Learned estimates of DFT results for known or invented materials (not calculations):

Calculations on Rb3Al(PO4)2 (space group C2) with ML-r²SCAN shifted to the HSE06 gap yield an estimated onset above band gap of 1.32 eV.

With ML-r²SCAN shifted to the HSE06 gap, we obtain for Na(N2H4)2(BH4) (space group Cc) an estimated onset above band gap of 0.11 eV.

Calculations on MnFeCl6 (space group C2) with ML-r²SCAN+U+rVV10 shifted to the HSE06 gap yield an estimated onset above band gap of 0.15 eV.

Calculations on MgSe (space group P63mc) with ML-r²SCAN+rVV10 shifted to the HSE06 gap yield an estimated onset above band gap of 0.04 eV.